Estimated by a model fitted to DFT

compound	space group	case	method	result
zinc-blende SiGe	F-43m	O_Si substitutional defect adjacent to Ga substituting for Si, an ordered alloy	ML-predicted HSE06	binding energy associated with Ga_Si(-1) + O_Si(+1) → Ga_Si–O_Si(0) 0.47 eV
zinc-blende ZnS	-	N in place of one S atom next to a K_i interstitial	estimated HSE06	binding energy (positive if they attract) (between neutral defects) 3.93 eV
silicon	-	nearest-neighbor pair of tungsten substituting for silicon and an arsenic atom occupying a silicon site	ML-predicted HSE06	pair binding energy for a Fermi level at mid-gap 0.14 eV
4H-SiC	-	complex of a Ga atom occupying a C site and Na substituting for Si	ML-HSE06	binding energy (positive if they attract) (Ga_C(-1) + Na_Si(-1) → Ga_C–Na_Si(-2)) 1.28 eV
ferroelectric orthorhombic HfO2	-	C occupying one Hf site paired with a single Li atom replacing Hf at nearest-neighbour distance	surrogate HSE06	binding energy for E_F pinned at mid-gap 0.92 eV
quartz-type GeO2	-	Hf on Ge's site next to Sb on Ge's site	ML-predicted HSE06	binding energy (positive if they attract) (Hf_Ge(0) + Sb_Ge(+1) → Hf_Ge–Sb_Ge(+1)) 0.09 eV
wurtzite GaN	-	complex of a Ca_Ga substitution and an extra, interstitial Na atom	ML-predicted HSE06	charge-conserving binding energy for Ca_Ga(0) + Na_i(+1) → Ca_Ga–Na_i(+1) 0.31 eV
In0.5Ga0.5As, with In and Ga in alternate (001) planes (the real alloy is mostly random)	-	one Zr atom in place of a host Ga atom with a vacancy left by a missing As atom as its nearest neighbour	estimated HSE06	binding energy (positive if they attract) (Zr_Ga(+1) + v_As(+1) + e⁻ → Zr_Ga–v_As(+1)) 0.12 eV
bulk 2H-MoS2	-	first-neighbour pair formed by a single Se atom replacing S and a single In atom replacing Mo	ML-predicted HSE06	binding energy, neutral complex from neutral partners -0.03 eV
zircon, ZrSiO4	-	As on O's site next to Ta on Zr's site	ML-estimated HSE06	energy released by the reaction As_O(+5) + Ta_Zr(+1) → As_O–Ta_Zr(+6) -1.37 eV
wurtzite AlN	-	Fe on the Al site paired with Li on the Al site	surrogate HSE06	binding energy (attraction positive) for Fe_Al(0) + Li_Al(+1) → Fe_Al–Li_Al(+1) 0.42 eV
β-Ga2O3	-	nearest-neighbour configuration of S on the O sublattice and interstitial N	ML-predicted HSE06	binding energy of the pair in charge state 0 -0.12 eV
bixbyite In2O3	-	one Cu atom in an interstitial position and the C-on-O substitution side by side	ML-HSE06	binding energy of the complex formed via C_O(+5) + Cu_i(+2) → C_O–Cu_i(+7) -2.15 eV
fluorite CaF2	-	first-neighbour pair formed by C on the F sublattice and one Ge atom in place of a host Ca atom	estimated HSE06	binding energy (positive if they attract) (C_F(+3) + Ge_Ca(+2) → C_F–Ge_Ca(+5)) 0.47 eV
crystalline InGaZnO4, with Ga and Zn ordered in rows	-	Ta on the Ga sublattice adjacent to one Sn atom in place of a host Ga atom	estimated HSE06	binding energy with pair and constituents neutral -0.5 eV
zinc-blende InP	F-43m	selenium replacing a phosphorus atom paired with a nickel atom at an interstitial site	ML-estimated HSE06	reaction energy gain for Se_P(+1) + Ni_i(0) → Se_P–Ni_i(+1) 0.01 eV
beta-Si3N4	-	In_Si-Mn_i pair	ML-estimated HSE06	binding energy for In_Si(0) + Mn_i(+2) → In_Si–Mn_i(+2) 1.9 eV
sphalerite ZnSe	-	single Ga atom replacing Zn paired with a single Nb atom replacing Zn at nearest-neighbour distance	surrogate HSE06	pair binding energy (Ga_Zn(+1) + Nb_Zn(+1) → Ga_Zn–Nb_Zn(+2)) -0.22 eV
zinc-blende GaAs	-	Na_Ga-Fe_i complex	estimated HSE06	neutral binding energy 1.55 eV
alpha-Al2O3	R-3c	F on O's site next to Sn on Al's site	surrogate HSE06	binding energy for F_O(-1) + Sn_Al(-1) → F_O–Sn_Al(-2) 1.99 eV
rock-salt MgO	-	C_i interstitial beside Ga substituting for Mg	surrogate HSE06	reaction energy gain for Ga_Mg(-1) + C_i(-2) → Ga_Mg–C_i(-3) 0.72 eV
fluorite CeO2	-	interstitial K atom in the first coordination shell of one Fe atom in an interstitial position	estimated HSE06	pair binding energy at total charge +3 0 eV
HfZrO4	Pc	1NN complex of a single Ga atom replacing Zr with the B_Hf substitutional defect, an ordered alloy	surrogate HSE06	binding energy of the neutral pair 1.09 eV
diamond-cubic Ge	Fd-3m	Fe_Ge-S_Ge complex	ML-predicted HSE06	equilibrium binding energy at the conduction band's bottom 0.77 eV
alpha-quartz SiO2	-	Cd on Si's site next to Ge on Si's site	ML-predicted HSE06	complex binding energy with E_F at the valence band's top 0.21 eV
hafnon, HfSiO4	-	Ga_Hf-Mo_Si pair	ML-predicted HSE06	binding energy associated with Ga_Hf(-1) + Mo_Si(+1) → Ga_Hf–Mo_Si(0) 0.8 eV
C	Fd-3m	S atom occupying a C site next to Sc substituting for C	ML-estimated HSE06	binding energy of the complex formed via S_C(+1) + Sc_C(-1) → S_C–Sc_C(0) 1.83 eV
rutile SnO2	-	interstitial Fe atom immediately neighbouring the Sb_Sn substitutional defect	ML-HSE06	binding energy (positive if they attract) (Fermi level at mid-gap) -0.73 eV
2H-WS2	P63/mmc	Mo_W-Ti_W complex	ML-HSE06	charge-neutral pair binding energy -0.13 eV
anatase (TiO2)	-	F on O's site next to Mg on Ti's site	surrogate HSE06	energy released by the reaction F_O(+1) + Mg_Ti(+1) → F_O–Mg_Ti(+2) 0.25 eV
α-SnO	P4/nmm	Cl atom at an interstitial site beside a Sn vacancy	ML-predicted HSE06	binding energy associated with v_Sn(-2) + Cl_i(+1) → v_Sn–Cl_i(-1) 1.88 eV
monoclinic ZrO2	P21/c	nearest-neighbour pair of P on the Zr sublattice and S on the O sublattice	surrogate HSE06	binding energy for E_F pinned at mid-gap 1.56 eV